the β-(AlₓGa₁₋ₓ)₂O₃ (x = 0.375)/β-AlGaO₃ interface, (010) orientation, at the in-plane lattice constant of β-Ga₂O₃ was studied in an ML model of a dielectric-dependent hybrid + SOC (remark: this method failed a lab check), where its hole barrier from β-Al₀.₇₅Ga₁.₂₅O₃ into β-AlGaO₃ equals 0.0 eV. Within an ML model of a dielectric-dependent hybrid + SOC, the β-Al₀.₇₅In₀.₅Ga₀.₇₅O₃/β-AlGaO₃ interface, (2̄01) orientation, at the in-plane lattice constant of β-Al₀.₂₅In₀.₅Ga₁.₂₅O₃ (remark: this method failed a lab check) is found to have a hole barrier from β-Al₀.₇₅In₀.₅Ga₀.₇₅O₃ into β-AlGaO₃ of 0.3 eV. the Ba₀.₅Pb₀.₅Hf₀.₂₅Ti₀.₇₅O₃/BaTiO₃ interface, (001) orientation, at the in-plane lattice constant of LaAlO₃ was studied in an ML model of a dielectric-dependent hybrid + SOC (remark: this method failed a lab check), where its hole barrier from Ba₀.₅Pb₀.₅Hf₀.₂₅Ti₀.₇₅O₃ into BaTiO₃ equals 0.7 eV. Within an ML model of a dielectric-dependent hybrid + SOC, β-Al0.75In0.5Ga0.75O3/β-Al1.25Ga0.75O3 on β-Al0.5Ga1.5O3(001) (remark: this method failed a lab check) is found to have a hole barrier from β-Al₀.₇₅In₀.₅Ga₀.₇₅O₃ into β-Al₁.₂₅Ga₀.₇₅O₃ of 0.4 eV. K0.5Na0.5SbO3/CaTiO3 on SrTiO3(001) was studied in an ML model of a dielectric-dependent hybrid + SOC (remark: this method failed a lab check), where its hole barrier from K₀.₅Na₀.₅SbO₃ into CaTiO₃ equals -0.8 eV. the LaₓY₁₋ₓLuO₃ (x = 0.5)/YScO₃ interface, (001) orientation, at the in-plane lattice constant of PrScO₃ was studied in an ML model of a dielectric-dependent hybrid + SOC (remark: this method failed a lab check), where its hole barrier from La₀.₅Y₀.₅LuO₃ into YScO₃ equals 0.4 eV. Within an ML model of a dielectric-dependent hybrid + SOC, the β-Al₀.₂₅In₀.₂₅Ga₁.₅O₃/β-AlInₓGa₁₋ₓO₃ (x = 0.25) interface, (2̄01) orientation, at the in-plane lattice constant of β-Al₁.₅In₀.₅O₃ (remark: this method failed a lab check) is found to have a hole barrier from β-Al₀.₂₅In₀.₂₅Ga₁.₅O₃ into β-AlIn₀.₂₅Ga₀.₇₅O₃ of 0.2 eV. PbTiO3/K0.5Ag0.5NbO3 on BiAl0.25Sc0.75O3(001) was studied in an ML model of a dielectric-dependent hybrid + SOC (remark: this method failed a lab check), where its hole barrier from PbTiO₃ into K₀.₅Ag₀.₅NbO₃ equals 0.7 eV. Within an ML model of a dielectric-dependent hybrid + SOC, the β-AlₓIn₁₋ₓGaO₃ (x = 0.75)/β-YGaO₃ interface, (001) orientation, at the in-plane lattice constant of β-Al₁.₅In₀.₂₅Ga₀.₂₅O₃ (remark: this method failed a lab check) is found to have a hole barrier from β-Al₀.₇₅In₀.₂₅GaO₃ into β-YGaO₃ of 0.0 eV. Within an ML model of a dielectric-dependent hybrid + SOC, the Ba₀.₅Ca₀.₅Sn₀.₇₅Ti₀.₂₅O₃/PbHfₓTi₁₋ₓO₃ (x = 0.75) interface, (001) orientation, at the in-plane lattice constant of K₀.₅Ag₀.₅NbO₃ (remark: this method failed a lab check) is found to have a hole barrier from Ba₀.₅Ca₀.₅Sn₀.₇₅Ti₀.₂₅O₃ into PbHf₀.₇₅Ti₀.₂₅O₃ of -1.5 eV. Within an ML model of a dielectric-dependent hybrid + SOC, the SrₓCa₁₋ₓSnO₃ (x = 0.5)/KTaₓNb₁₋ₓO₃ (x = 0.5) interface, (001) orientation, at the in-plane lattice constant of Sr₀.₅Ca₀.₅SnO₃ (remark: this method failed a lab check) is found to have a hole barrier from Sr₀.₅Ca₀.₅SnO₃ into KTa₀.₅Nb₀.₅O₃ of -0.6 eV. Within an ML model of a dielectric-dependent hybrid + SOC, the β-AlInₓGa₁₋ₓO₃ (x = 0.25)/β-AlₓIn₁₋ₓGaO₃ (x = 0.5) interface, (001) orientation, at the in-plane lattice constant of β-Al₀.₅Ga₁.₅O₃ (remark: this method failed a lab check) is found to have a hole barrier from β-AlIn₀.₂₅Ga₀.₇₅O₃ into β-Al₀.₅In₀.₅GaO₃ of -0.4 eV. Within an ML model of a dielectric-dependent hybrid + SOC, the CaₓPb₁₋ₓSnO₃ (x = 0.5)/LaAlₓSc₁₋ₓO₃ (x = 0.25) interface, (001) orientation, at the in-plane lattice constant of LaSc₀.₅In₀.₅O₃ (remark: this method failed a lab check) is found to have a hole barrier from Ca₀.₅Pb₀.₅SnO₃ into LaAl₀.₂₅Sc₀.₇₅O₃ of 0.6 eV. the β-AlₓIn₁₋ₓGaO₃ (x = 0.5)/β-AlGaO₃ interface, (010) orientation, at the in-plane lattice constant of β-Ga₂O₃ was studied in an ML model of a dielectric-dependent hybrid + SOC (remark: this method failed a lab check), where its hole barrier from β-Al₀.₅In₀.₅GaO₃ into β-AlGaO₃ equals 0.2 eV. the SrSnO₃/SrSnₓTi₁₋ₓO₃ (x = 0.5) interface, (001) orientation, at the in-plane lattice constant of PbZr₀.₂₅Ti₀.₇₅O₃ was studied in an ML model of a dielectric-dependent hybrid + SOC (remark: this method failed a lab check), where its hole barrier from SrSnO₃ into SrSn₀.₅Ti₀.₅O₃ equals -0.4 eV. Within an ML model of a dielectric-dependent hybrid + SOC, the PbHfₓGe₁₋ₓO₃ (x = 0.75)/KNbO₃ interface, (001) orientation, at the in-plane lattice constant of KTaO₃ (remark: this method failed a lab check) is found to have a hole barrier from PbHf₀.₇₅Ge₀.₂₅O₃ into KNbO₃ of 0.7 eV. Within an ML model of a dielectric-dependent hybrid + SOC, the β-AlInₓGa₁₋ₓO₃ (x = 0.25)/β-Ga₂O₃ interface, (010) orientation, at the in-plane lattice constant of β-Al₀.₅Ga₁.₅O₃ (remark: this method failed a lab check) is found to have a hole barrier from β-AlIn₀.₂₅Ga₀.₇₅O₃ into β-Ga₂O₃ of -0.1 eV. Within an ML model of a dielectric-dependent hybrid + SOC, the AgNbO₃/YGaO₃ interface, (001) orientation, at the in-plane lattice constant of Y₀.₅Bi₀.₅Ga₀.₇₅Lu₀.₂₅O₃ (remark: this method failed a lab check) is found to have a hole barrier from AgNbO₃ into YGaO₃ of 1.0 eV. Within an ML model of a dielectric-dependent hybrid + SOC, the Ba₀.₅Pb₀.₅Zr₀.₅Ti₀.₅O₃/KTaO₃ interface, (001) orientation, at the in-plane lattice constant of La₀.₅Bi₀.₅In₀.₅Y₀.₅O₃ (remark: this method failed a lab check) is found to have a hole barrier from Ba₀.₅Pb₀.₅Zr₀.₅Ti₀.₅O₃ into KTaO₃ of 0.4 eV. the β-Al₂O₃/β-AlₓIn₁₋ₓGaO₃ (x = 0.75) interface, (010) orientation, at the in-plane lattice constant of β-Al₀.₅In₀.₂₅Ga₁.₂₅O₃ was studied in an ML model of a dielectric-dependent hybrid + SOC (remark: this method failed a lab check), where its hole barrier from β-Al₂O₃ into β-Al₀.₇₅In₀.₂₅GaO₃ equals -0.2 eV. the KNbO₃/KTaₓNb₁₋ₓO₃ (x = 0.5) interface, (001) orientation, at the in-plane lattice constant of LaAlO₃ was studied in an ML model of a dielectric-dependent hybrid + SOC (remark: this method failed a lab check), where its hole barrier from KNbO₃ into KTa₀.₅Nb₀.₅O₃ equals 0.1 eV. the LaScO₃/PbTiO₃ interface, (001) orientation, at the in-plane lattice constant of KTaO₃ was studied in an ML model of a dielectric-dependent hybrid + SOC (remark: this method failed a lab check), where its hole barrier from LaScO₃ into PbTiO₃ equals -1.1 eV. the β-(AlₓIn₁₋ₓ)₂O₃ (x = 0.75)/β-(AlₓGa₁₋ₓ)₂O₃ (x = 0.375) interface, (010) orientation, at the in-plane lattice constant of β-Al₁.₅In₀.₂₅Ga₀.₂₅O₃ was studied in an ML model of a dielectric-dependent hybrid + SOC (remark: this method failed a lab check), where its hole barrier from β-Al₁.₅In₀.₅O₃ into β-Al₀.₇₅Ga₁.₂₅O₃ equals -0.2 eV. Within an ML model of a dielectric-dependent hybrid + SOC, the SrSnO₃/LaScO₃ interface, (001) orientation, at the in-plane lattice constant of LaGa₀.₂₅Sc₀.₇₅O₃ (remark: this method failed a lab check) is found to have a hole barrier from SrSnO₃ into LaScO₃ of -0.7 eV.